Properties predicted by machine learning (not calculations).

We ran ML-r2SCAN shifted to the HSE06 gap on Cu3MgY3SiAs6 (space group I-43d, #220) and found that its predicted absorption edge offset above Eg is 0.36 eV. We ran ML-r2SCAN+rVV10 shifted to the HSE06 gap on LiNaRb8Cs3Cl13 (space group P2/m, #10) and found that its predicted absorption edge offset above Eg is 0.09 eV. We ran ML-r2SCAN+U shifted to the HSE06 gap on RbCrO(PO4) (space group P212121) and found that its predicted absorption edge offset above Eg is 0.03 eV. When C14H6BiClTi2O4 (space group P-1) is calculated with ML-r2SCAN+rVV10 shifted to the HSE06 gap, the predicted absorption edge offset above Eg is 0.07 eV. We ran ML-r2SCAN shifted to the HSE06 gap on In16CdMg7Se32 (space group I41/amd, #141) and found that its predicted absorption edge offset above Eg is 0.30 eV. We ran ML-r2SCAN+rVV10 shifted to the HSE06 gap on CaYPS (space group P21/m) and found that its predicted absorption edge offset above Eg is 0.66 eV. When WSnMgBaO6 (space group R3m, #160) is calculated with ML-r2SCAN shifted to the HSE06 gap, the predicted absorption edge offset above Eg is 0.16 eV. We ran ML-r2SCAN+rVV10 shifted to the HSE06 gap on C8H12BrN3O3W (space group P21, #4) and found that its predicted absorption edge offset above Eg is 0.04 eV. We ran ML-r2SCAN+U shifted to the HSE06 gap on CrIn2DyO6 (space group P222, #16) (remark: 4f levels left out) and found that its predicted absorption edge offset above Eg is 0.87 eV. When Pt3TiP4O16 (space group Pm, #6) is calculated with ML-r2SCAN shifted to the HSE06 gap, the predicted absorption edge offset above Eg is 0.17 eV. When Rb4CsBr5 (space group Immm, #71) is calculated with ML-r2SCAN+rVV10 shifted to the HSE06 gap, the predicted absorption edge offset above Eg is 0.05 eV. When PdMgCa3O6 (space group R-3c, #167) is calculated with ML-r2SCAN shifted to the HSE06 gap, the predicted absorption edge offset above Eg is 0.13 eV.